Task: estimate the ML-r²SCAN result for Nb3Al on amorphous HfO2 (remark: a learned potential made the glass; this method failed a lab check).
Answer: effective work function 3.7 eV

Task: estimate the ML-r²SCAN result for crystalline Hf₃AlC₄ deposited on a-HfO₂, with 2 interfacial O atoms per nm² (remark: a learned potential made the glass; this method failed a lab check).
Answer: effective work function 3.5 eV

Q: What does ML-r²SCAN give for Be₃Ru deposited on a-ZrO₂ (remark: a learned potential made the glass; this method failed a lab check)?
A: The effective work function is 3.8 eV.

Q: What does ML-r²SCAN give for WMo deposited on a-HfO₂ (remark: a learned potential made the glass; this method failed a lab check)?
A: The effective work function is 3.9 eV.

Q: What does ML-r²SCAN give for crystalline Nb3YN4 on amorphous Al2O3 with 7 O/nm² between them (remark: a learned potential made the glass; this method failed a lab check)?
A: The effective work function is 5.2 eV.

Task: estimate the ML-r²SCAN result for crystalline Zr3NiC4 on amorphous HfO2 (remark: a learned potential made the glass; this method failed a lab check).
Answer: effective work function 3.9 eV

Task: estimate the ML-r²SCAN result for largely disordered Al₃Y deposited on a-HfO₂, with 4.5 interfacial O atoms per nm² (remark: a learned potential made the glass; this method failed a lab check).
Answer: effective work function 3.5 eV

Task: estimate the ML-r²SCAN result for Be₃Ir deposited on a-Al₂O₃, with 4.5 interfacial O atoms per nm² (remark: a learned potential made the glass; this method failed a lab check).
Answer: effective work function 3.9 eV

Q: What does ML-r²SCAN give for crystalline NiZn deposited on a-HfO₂ (remark: a learned potential made the glass; this method failed a lab check)?
A: The effective work function is 4.2 eV.

Task: estimate the ML-r²SCAN result for crystalline CoVN₂ deposited on a-HfO₂, with 2 interfacial O atoms per nm² (remark: a learned potential made the glass; this method failed a lab check).
Answer: effective work function 4.8 eV

Task: estimate the ML-r²SCAN result for Pb₃Lu deposited on a-HfO₂ (remark: a learned potential made the glass; this method failed a lab check).
Answer: effective work function 3.5 eV

Task: estimate the ML-r²SCAN result for Ru₃Co deposited on a-ZrO₂ (remark: a learned potential made the glass; this method failed a lab check).
Answer: effective work function 4.5 eV

Task: estimate the ML-r²SCAN result for Mg₃Sn deposited on a-ZrO₂ (remark: a learned potential made the glass; this method failed a lab check).
Answer: effective work function 3.5 eV

Q: What does ML-r²SCAN give for crystalline Pt₃NbN₄ deposited on a-HfO₂, with 4.5 interfacial O atoms per nm² (remark: a learned potential made the glass; this method failed a lab check)?
A: The effective work function is 5.2 eV.

Q: What does ML-r²SCAN give for largely disordered BaTa deposited on a-HfO₂, with 7 interfacial O atoms per nm² (remark: a learned potential made the glass; this method failed a lab check)?
A: The effective work function is 3.2 eV.

Task: estimate the ML-r²SCAN result for VCu deposited on a-ZrO₂ (remark: a learned potential made the glass; this method failed a lab check).
Answer: effective work function 4.0 eV

Task: estimate the ML-r²SCAN result for crystalline W₃AlN₄ deposited on a-Al₂O₃, with 4.5 interfacial O atoms per nm² (remark: a learned potential made the glass; this method failed a lab check).
Answer: effective work function 4.7 eV

Task: estimate the ML-r²SCAN result for MgW deposited on a-HfO₂, with 2 interfacial O atoms per nm² (remark: a learned potential made the glass; this method failed a lab check).
Answer: effective work function 3.4 eV

Task: estimate the ML-r²SCAN result for crystalline RuMg on amorphous Al2O3 (remark: a learned potential made the glass; this method failed a lab check).
Answer: effective work function 3.8 eV

Q: What does ML-r²SCAN give for largely disordered Cu₃Zr deposited on a-ZrO₂, with 4.5 interfacial O atoms per nm² (remark: a learned potential made the glass; this method failed a lab check)?
A: The effective work function is 3.8 eV.

Task: estimate the ML-r²SCAN result for LaZn on amorphous Al2O3 with 7 O/nm² between them (remark: a learned potential made the glass; this method failed a lab check).
Answer: effective work function 3.4 eV

Q: What does ML-r²SCAN give for Hf₃Al deposited on a-Al₂O₃ (remark: a learned potential made the glass; this method failed a lab check)?
A: The effective work function is 3.7 eV.

Q: What does ML-r²SCAN give for crystalline Hf₃V deposited on a-HfO₂ (remark: a learned potential made the glass; this method failed a lab check)?
A: The effective work function is 3.6 eV.

Q: What does ML-r²SCAN give for largely disordered Ta3Au on amorphous ZrO2 (remark: a learned potential made the glass; this method failed a lab check)?
A: The effective work function is 3.8 eV.